A fitted model's guesses for known or invented materials.

Formula  Symmetry  Functional  Vibrational free energy (1000 K) [meV/atom]
CaTm$_2$O$_4$  Pnma  ML-r²SCAN  -264